Within ML-r2SCAN+U, PbP₂O₆ (P2₁/c, No. 14) is found to have a modulus of rigidity of 24.4 GPa. YLaSb₂O₆ (P3̄1c, No. 163) was studied in ML-r2SCAN+U, where its modulus of rigidity equals 17.5 GPa. Within ML-r2SCAN, TiPd₄Mg (C2/m, No. 12) is found to have a modulus of rigidity of 46.7 GPa. Within ML-r2SCAN, L21 NdAu₂In is found to have a modulus of rigidity of 19.1 GPa.